The following values are all machine-learning estimates of the named functional's results, rather than calculations or measurements. Some random noise has been added.

With exchange and correlation described by estimated HSE06 hybrid DFT, the E_bind (neutral pair from neutral constituents, energy cost of separating the pair) for Nb_B–O_N in BN (F-43m) is 1.4 eV.
We consider Mo(110) in contact with CaO(110) across an interface containing 0.89 ML of fluorine (remark: this method failed a lab check: a work of adhesion's change between two substrates), for which the estimated r2SCAN+rVV10 relaxed separation work is 1.84 J m⁻².
Evaluating the interfacial work of separation (both surfaces relaxed, impurity retained by the one that binds it more strongly) for the Cu(001)/Ta3N5(110) interface with 7.1 carbon atoms per square nanometre (remark: not checked against measurements) with estimated r2SCAN meta-GGA gives 0.86 J m⁻².
Going by estimated r2SCAN meta-GGA, the segregation energy (energy change on moving the dopant from inside the semiconductor to its most stable interface site) for the Lu5Si3/Ge(001) heterointerface hosting boron at an interstitial site (remark: an idealized interface) should be -2.9 eV.
Using estimated r2SCAN meta-GGA, we find that the dopant segregation energy (best interface site relative to the semiconductor interior, negative if the interface is preferred) for the C_Si substitutional defect at the interface of Si(110) with an overlayer of Nb (remark: an idealized interface) is -1.5 eV.
Our estimated HSE06 hybrid DFT estimate of the binding energy of the complex (neutral defects, energy cost of separating the pair) for Bi on O's site next to N on O's site in InGaZnO4 (P2/m, an ordered alloy) is 0.74 eV.
Within the estimated HSE06 hybrid DFT approximation, the complex binding energy (neutral pair from neutral constituents, energy cost of separating the pair) for the tantalum–chromium complex (Ta_i–Cr_i) in diamond cubic silicon (Fd-3m) takes the value 0.9 eV.
The estimated r2SCAN meta-GGA number for the work of separation (relaxed separated slabs minus the joined interface, per unit area, with the impurity on its preferred side) of a layer of Ca(111) on a substrate of C-terminated WC(0001) with 6.3e14 chlorine atoms per square centimetre sandwiched between them (remark: not checked against measurements) is 4.4 J m⁻².
According to estimated r2SCAN meta-GGA, the relaxed film-substrate work of separation for the Pb(111)-on-B-terminated TaB2(0001) interface carrying a sheet density of 8.1e14 hydrogen atoms per cm² (remark: not checked against measurements) equals about 0.2 J m⁻².
Applied to the Pd_Ge–Fᵢ pair in diamond-cubic germanium, estimated HSE06 hybrid DFT gives the binding energy E_b (> 0 is attractive) for neutral defects as about 1.2 eV.
The estimated HSE06 hybrid DFT value of the binding energy E<sub>b</sub> (neutral defects, energy cost of separating the pair) for a complex of a substitutional Ba impurity at the Mo site and a substitutional Ta impurity at the Mo site in 2H-moly disulfide is 0.54 eV.
In the estimated r2SCAN meta-GGA description of Bi(0001) on WO3(-101) with 2.6e14 atoms/cm² of sulfur between them (remark: not checked against measurements), the film-substrate work of separation (including relaxation, with the impurity remaining on the surface where it is more stable) is 0.2 J m⁻².
In estimated HSE06 hybrid DFT, the association energy (neutral defects, energy released on pairing) associated with interstitial Hf neighboring interstitial Cl in zinc-blende AlAs (F-43m, #216) is about 2.3 eV.
The estimated HSE06 hybrid DFT functional places the pairing energy (positive if bound) for neutral defects for a vacancy of Ga next to P on Ga's site in wurtzite GaN (P63mc) at 4.5 eV.
For a vacancy with four P on neighbouring lattice sites in germanium (Ge) after capturing the chlorine interstitial (remark: all defects neutral), we find the estimated HSE06 hybrid DFT binding energy of the added interstitial to be 2.1 eV.
